Learned estimates of DFT results for possibly hypothetical materials (not first-principles results)

When NaMg<sub>2</sub>O<sub>4</sub> (No. 182) is calculated with ML-r²SCAN+U, the bulk modulus is 92 GPa.

We ran ML-r²SCAN+U on Li<sub>2</sub>Al<sub>2</sub>B<sub>4</sub>O<sub>9</sub>(OH)<sub>3</sub> (No. 7) and found that its bulk modulus is 84 GPa.

When Na<sub>5</sub>SrTa<sub>2</sub>Al<sub>3</sub>O<sub>13</sub> (No. 139) is calculated with ML-r2SCAN meta-GGA, the bulk modulus is 149 GPa.

When Y7V3Sb3C3 (Cmmm) is calculated with ML-r2SCAN meta-GGA, the bulk modulus is 89 GPa.